ML estimates for known or invented materials (not calculations).

monoclinic Zn₇Ga₃ in C2/m by ML-r2SCAN meta-GGA → interband ε_2 at 0.75 eV 47
triclinic Zn₆SnGe₂S₁₂(010) surface in P1̄ by ML-r2SCAN meta-GGA → predicted E_g,surf 1.8 eV
tetragonal AlFeSi in P4/nmm by ML-r2SCAN meta-GGA → first moment of the normalized phonon density of states 274 cm-1
Zr2AgAlCu2In2 in P-4m2 by ML-r2SCAN meta-GGA → Poisson's ratio 0.32